Surrogate-model predictions

Crystal & Space group & Case & Functional & Result \\
\hline
monoclinic HfO2 & P21/c & substitutional As on the O site and Sc on the Hf sublattice on neighbouring sites & ML-HSE06 & complex binding energy with E_F at the conduction band's bottom -0.12 eV \\
GaSb-I & - & complex of Ag replacing a Ga atom and an extra, interstitial Be atom & surrogate HSE06 & energy released by the reaction Ag_Ga(-2) + Be_i(+2) → Ag_Ga–Be_i(0) 1.33 eV \\
hexagonal La2O3 & - & P on La's site next to a vacancy of O & ML-HSE06 & binding energy of the -1 complex 1.1 eV \\
cuprite Cu2O & - & C at an O site paired with substitutional Mg on the Cu sublattice & ML-predicted HSE06 & binding energy of the pair in charge state +1 0.34 eV \\
bulk hexagonal BN & - & C on N's site next to interstitial Cl & estimated HSE06 & binding energy (Fermi level at the valence band's top) 1.19 eV \\
diamond-cubic Ge & - & Ga in place of one Ge atom next to an extra, interstitial Ni atom & ML-estimated HSE06 & binding energy associated with Ga_Ge(-1) + Ni_i(0) → Ga_Ge–Ni_i(-1) 0.11 eV \\
bixbyite Y2O3 & - & nearest-neighbor pair of nitrogen at an oxygen site and cadmium at an yttrium site & estimated HSE06 & E_B (neutral) 1.65 eV \\
molybdenite (MoS2) & P63/mmc & Zn_Mo-Zn_Mo pair & ML-estimated HSE06 & charge-conserving binding energy for Zn_Mo(-2) + Zn_Mo(-1) → Zn_Mo–Zn_Mo(-3) 0.2 eV \\
c-Si & - & first-neighbour pair formed by a single Cl interstitial and substitutional Co on the Si site & ML-HSE06 & Fermi-level-dependent binding energy at the conduction band's bottom 1.29 eV \\
hexagonal GaN & - & complex of a Be_i interstitial and a Be_i interstitial & ML-HSE06 & binding energy of the complex formed via Be_i(+2) + Be_i(+2) → Be_i–Be_i(+4) -1.53 eV \\
hafnon (HfSiO4) & - & Fe_Hf-Mo_Si complex & ML-predicted HSE06 & energy released by the reaction Fe_Hf(-1) + Mo_Si(+2) → Fe_Hf–Mo_Si(+1) 0.97 eV \\
α-Al2O3 & - & Li on Al's site next to Ti on Al's site & estimated HSE06 & binding energy of the pair in charge state +2 -0.01 eV \\
wurtzite aluminium nitride & P6$_3$mc & complex formed by N-site As and interstitial vanadium & estimated HSE06 & pairing energy (energy cost of separating the pair) for (As$_{\mathrm{N}}$–vanadium$_{\mathrm{i}}$)$^{•••}$ from As$_{\mathrm{N}}^{×}$ + vanadium$_{\mathrm{i}}^{•••}$ 0.75 eV \\
wurtzite BeO & - & substitutional Zr on the Be site and one F atom in place of a host O atom side by side & surrogate HSE06 & E_B (neutral) 2.65 eV \\
wurtzite ZnO & P63mc & Ta occupying one Zn site paired with a single Li atom replacing Zn at nearest-neighbour distance & ML-HSE06 & association energy for Li_Zn(-1) + Ta_Zn(+3) → Li_Zn–Ta_Zn(+2) 1.52 eV \\
rutile SnO2 & P42/mnm & cadmium in place of one tin atom next to tungsten replacing a tin atom & ML-HSE06 & reaction energy gain for Cd_Sn(-2) + W_Sn(+2) → Cd_Sn–W_Sn(0) 2.19 eV \\